Zn3InBi (P21/m); ML-DFT-r2SCAN; reflectance (633 nm): 77.8 %
rhombohedral LiMgPdSb (R-3, #148); ML-DFT-r2SCAN; interband ε2 (1.25 eV): 10.1
rhombohedral La₄ZrSc₃Al₁₀Ir₂ (R-3m, #166); ML-DFT-r2SCAN; mean interband ε2 from 800 to 2500 nm: 39.4
monoclinic CsRbNi₂Cr₃O₁₂ (C2/m, #12); ML-r²SCAN+U and HSE06; total infrared intensity: 9568 km/mol